Ba2O(SeO4) (P21/c) | ML-DFT-r2SCAN | estimated band gap 2.74 eV